Surrogate-model predictions

Q: What does ML-predicted HSE06 give for a substitutional vanadium atom complexed with a substitutional carbon atom in diamond cubic silicon?
A: The association energy (C_Si^× + vanadium_Si′ → (C_Si–vanadium_Si)′, isolated defects minus complex) is 0.63 eV.

Q: What does ML-predicted HSE06 give for Sn substituting for La next to a V_Al vacancy in rhombohedral perovskite LaAlO3?
A: The energy gain upon Sn_La(+1) + v_Al(0) → Sn_La–v_Al(+1) is 0.67 eV.

Task: estimate the ML-HSE06 result for zinc at a gallium site beside germanium on the gallium site in β-Ga2O3.
Answer: neutral-state association energy 3.72 eV

Q: What does estimated HSE06 give for a W_Al substitution paired with an extra, interstitial H atom in θ-Al2O3?
A: The defect-pair binding energy for W_Al(0) + H_i(-1) → W_Al–H_i(-1) is 0.77 eV.

Q: What does ML-predicted HSE06 give for the Zn-on-Si substitution and Al on the Si sublattice on neighbouring sites in α-quartz SiO2?
A: The binding energy for Al_Si(0) + Zn_Si(+1) → Al_Si–Zn_Si(+1) is 1.14 eV.

Task: estimate the ML-HSE06 result for an empty S lattice site and Se substituting for S side by side in bulk 2H-WS2.
Answer: binding energy (positive if they attract) (between neutral defects) 0.02 eV

Task: estimate the ML-predicted HSE06 result for As substituting for S paired with a H atom at an interstitial site in bulk 2H-MoS2.
Answer: binding energy (positive if they attract) (Fermi level at mid-gap) 1.38 eV

Task: estimate the ML-HSE06 result for the K_Hf-Si_Hf complex in monoclinic HfO2.
Answer: complex binding energy with E_F at the conduction band's bottom -0.26 eV

Task: estimate the ML-estimated HSE06 result for the nearest-neighbour configuration of substitutional As on the O site and substitutional Mg on the Zr site in HfZrO4 in Pc (an ordered alloy).
Answer: energy released by the reaction As_O(-1) + Mg_Zr(-2) → As_O–Mg_Zr(-3) -0.22 eV

Q: What does surrogate HSE06 give for the nearest-neighbour pair of the Cd-on-Ga substitution and the Re-on-Ga substitution in CuAu-I ordered InGaAs2 (an ordered alloy)?
A: The stabilization energy of the pair in Cd_Ga(-1) + Re_Ga(+1) → Cd_Ga–Re_Ga(0) is 0.31 eV.

Q: What does estimated HSE06 give for S at a site normally held by N directly beside substitutional Al on the Si site in β-Si3N4?
A: The reaction energy gain for Al_Si(-1) + S_N(-1) → Al_Si–S_N(-2) is -0.37 eV.

Q: What does surrogate HSE06 give for a C atom occupying an O site paired with Zn at an Y site in cubic Y2O3 in Ia-3?
A: The charge-neutral pair binding energy is 3.94 eV.

Q: What does estimated HSE06 give for Se occupying one O site directly beside a single N atom replacing O in rutile TiO2?
A: The fixed-charge binding energy for N_O(+6) + Se_O(+2) → N_O–Se_O(+8) is 0.22 eV.

Q: What does estimated HSE06 give for the Zr interstitial in the first coordination shell of a single Ti atom replacing Zr in monoclinic ZrO2 in P21/c?
A: The fixed-charge binding energy for Ti_Zr(0) + Zr_i(+3) → Ti_Zr–Zr_i(+3) is 1.16 eV.

Q: What does ML-predicted HSE06 give for Cl substituting for As beside Be substituting for Ga in zinc-blende GaAs?
A: The binding energy (positive if they attract) (Be_Ga(-1) + Cl_As(0) → Be_Ga–Cl_As(-1)) is 0.49 eV.

Task: estimate the surrogate HSE06 result for the W_La-Zr_La complex in A-type La2O3.
Answer: defect-pair binding energy for W_La(-3) + Zr_La(-1) → W_La–Zr_La(-4) 0.51 eV

Task: estimate the ML-estimated HSE06 result for substitutional Ga on the In sublattice next to Mg replacing an In atom in zinc-blende InP.
Answer: E_B (neutral) -0.01 eV

Task: estimate the surrogate HSE06 result for substitutional Cu on the Sn sublattice paired with Ti on the Sn site in rutile SnO2 in P42/mnm.
Answer: stabilization energy of the pair in Cu_Sn(-3) + Ti_Sn(0) → Cu_Sn–Ti_Sn(-3) 0.37 eV

Task: estimate the estimated HSE06 result for arsenic at a carbon site beside substitutional aluminum on the silicon sublattice in 4H-SiC in P63mc.
Answer: reaction energy gain for Al_Si(-1) + As_C(+1) → Al_Si–As_C(0) 0.53 eV

Task: estimate the ML-HSE06 result for the 1NN complex of the K-on-Sc substitution with the Cu interstitial in bixbyite Sc2O3.
Answer: binding energy for K_Sc(-2) + Cu_i(+2) → K_Sc–Cu_i(0) 1.34 eV

Q: What does surrogate HSE06 give for the first-neighbour pair formed by the Te monovacancy and substitutional La on the Zn site in zinc-blende ZnTe?
A: The binding energy associated with La_Zn(+1) + v_Te(0) → La_Zn–v_Te(+1) is 0.72 eV.

Q: What does estimated HSE06 give for the Cd-on-Ge substitution paired with As occupying one Si site at nearest-neighbour distance in SiGe, ordered as zinc blende (the real alloy is random)?
A: The Fermi-level-dependent binding energy at mid-gap is 1.11 eV.

Task: estimate the ML-estimated HSE06 result for the 1NN complex of the Mo_B substitutional defect with one Fe atom in place of a host B atom in cubic BAs.
Answer: complex binding energy for total charge +2 0.64 eV

Q: What does ML-predicted HSE06 give for Li substituting for Mg paired with an extra, interstitial O atom in MgO in Fm-3m?
A: The binding energy of the pair in charge state +2 is 1.48 eV.

Q: What does ML-HSE06 give for the nearest-neighbour configuration of Mg on the Ge sublattice and Na occupying one Ge site in alpha-quartz GeO2?
A: The binding energy of the pair in charge state -4 is -1.3 eV.

Task: estimate the ML-estimated HSE06 result for N at an interstitial site directly beside Be on the C sublattice in C in Fd-3m.
Answer: reaction energy gain for Be_C(-1) + N_i(0) → Be_C–N_i(-1) 3.62 eV

Task: estimate the ML-estimated HSE06 result for the C_N-Fe_i complex in wurtzite AlN.
Answer: binding energy (positive if they attract) (C_N(-1) + Fe_i(0) → C_N–Fe_i(-1)) 0.32 eV

Q: What does ML-predicted HSE06 give for arsenic on the silicon site paired with interstitial nitrogen in sinoite (Si2N2O)?
A: The binding energy of the complex formed via As_Si(-1) + N_i(-1) → As_Si–N_i(-2) is 1.38 eV.

Task: estimate the ML-estimated HSE06 result for Sn substituting for Zn next to a Cu_i interstitial in wurtzite ZnO.
Answer: binding energy for Sn_Zn(+1) + Cu_i(+1) + e⁻ → Sn_Zn–Cu_i(+1) 0.2 eV

Q: What does ML-predicted HSE06 give for Hf on Be's site next to interstitial Li in wurtzite BeO in P63mc?
A: The binding energy in the neutral charge state is 2.19 eV.

Q: What does ML-HSE06 give for a Be_i interstitial beside substitutional Ge on the Cu sublattice in cuprite Cu2O?
A: The complex binding energy for total charge 0 is 0.65 eV.

Task: estimate the surrogate HSE06 result for the 1NN complex of a single Nb atom replacing B with one I atom in place of a host N atom in h-BN in P63/mmc.
Answer: complex binding energy, I_N(+2) + Nb_B(+2) → I_N–Nb_B(+4) -1.47 eV